Machine-learning estimates, not calculations

ML-HSE06 gives a Lu–vacancy defect pair (LuHf–VHf) in monoclinic hafnium(IV) oxide (remark: shallow levels aren't counted) a (5−/3−) level relative to the valence band maximum of 2.39 eV. ML-HSE06 predicts that a Cu–O defect pair (Cu_Al–O_i) in α-aluminum(III) oxide (space group R-3c, rhombohedral) (remark: shallow levels aren't counted) has a (4−/2−) level relative to the valence band maximum of 4.92 eV.